{"formula": "Ba3CoB3N3", "sg": "#176", "xc": "ML-r²SCAN+rVV10", "formation energy [eV/atom]": -0.86}
{"formula": "WTaSe4", "sg": "#187", "xc": "ML-DFT (PBEsol)", "formation energy [eV/atom]": -0.67}
{"formula": "Cs2TiI2Cl4", "sg": "I4/mmm", "xc": "ML-HSE06+D3", "formation energy [eV/atom]": -1.82}
{"formula": "ZrBeLiF7", "sg": "#146", "xc": "ML-DFT (r2SCAN)", "formation energy [eV/atom]": -3.70}